Output of a DFT surrogate for real and hypothetical materials (not first-principles results).

Al0.9375Ga0.0625As0.625P0.375/Al0.75In0.25P heterojunction on a (001) GaAs substrate / ML-HSE06 + spin-orbit coupling (remark: this method failed a lab check) / electron barrier from Al0.9375Ga0.0625As0.625P0.375 into In0.25Al0.75P -0.06 eV
As4MoB2Si (I-4m2) / ML-r²SCAN / plasma energy 1.93 eV